Neural-network predictions (not first-principles results).

crystal; space group; theory; polaron binding energy for holes [meV]
AgAl3As2S2; P-4m2; ML-DFT-r2SCAN; 33
Ba3Ga11AgSe12S8; P-42m; ML-r2SCAN+rVV10 and r2SCAN; 57